A fitted model's guesses for possibly hypothetical materials.

crystal & symmetry & system & theory & remark & result \\
\hline
triclinic Tl$_{4}$PaLi$_{3}$Cl$_{11}$ & #1 & - & ML-r²SCAN+rVV10 & - & m$_{e}$* 11.2 m_0 \\
monoclinic SrTiO$_{3}$ (strontium titanate) & #14 & Sr/Ti site exchange, charge: 0 & ML-r2SCAN & - & energy required to interchange two atoms on nearby lattice sites 3.48 eV \\
F$\bar{4}$3m CuI (110)/Pbam PbZrO$_{3}$ (100) interface & - & - & ML-r²SCAN+rVV10 & this method failed a lab check & work of separation 0.43 J/m^2 \\
GaSb/Cd0.0625Zn0.9375O on ZnO(0001) & - & - & ML-HSE06 + SOC & this method failed a lab check & conduction band step from GaSb to Cd$_{0.0625}$Zn$_{0.9375}$O -0.37 eV \\
monoclinic Ca$_{5}$O$_{8}$ & #12 & - & ML-HSE06 & - & optical dielectric constant 3.12 \\
CuAgMg4 & P4/mmm & - & ML-r2SCAN & - & estimated band gap 0.00 eV \\
triclinic ReScZnO$_{3}$N & #2 & - & ML-r2SCAN & - & electronic dielectric permittivity ε$_{el}$ (r2SCAN meta-GGA) 6.61 \\
LaYO3 & Pnma & - & ML-HSE06 & without LO-TO splitting & highest phonon wavenumber at q = 0 (without LO–TO splitting) 627 1/cm \\
orthorhombic Ga$_{3}$Co$_{13}$ & #44 & - & ML-r2SCAN & - & shear modulus G 75 GPa \\
monoclinic Pd$_{2}$BaO$_{4}$ & #11 & - & ML-r2SCAN & - & estimated band gap 0.67 eV \\
triclinic Sr$_{9}$NaSbS$_{5}$O$_{26}$ & #2 & - & ML-r2SCAN & - & m$_{e}$* 2.50 m_0 \\
amorphous C–H (51 at.% C and 49 at.% H, mass density 2.103 g cm⁻³) & - & - & ML-r²SCAN+rVV10 & a learned potential made the glass & tensile modulus 217 GPa \\